- CsKNa4I6 (#146): ML-r²SCAN+rVV10 conduction-band effective mass 0.32 m₀
- NbB (010) [Cmcm]/GaSb (110) [F-43m]: ML-r²SCAN+rVV10 with HSE06 band edges (remark: this method failed a lab check) Ec − EF at the interface 0.59 eV